Estimates for ideal, clean interfaces

According to ML-estimated r²SCAN+rVV10, cubic V3Sn(111) on an α-W(110) substrate has a work of interfacial separation of 4.8 J m⁻². At the ML-estimated r²SCAN+rVV10 level, P63/mmc Nb4AlC3(0001) on Fm-3m Li2O(111) (remark: this method failed a lab check: work of separation) shows a work of interfacial separation of 1.8 J m⁻². According to ML-estimated r²SCAN+rVV10, tetragonal niobium tetratelluride (110) on a fluorite-type nickel disilicide (110) substrate has a work of interfacial separation of 0.7 J m⁻². According to ML-estimated r²SCAN+rVV10, Fm-3m ErSb(100) on Fd-3m ScNi2(111) has a work of interfacial separation of 2.4 J m⁻².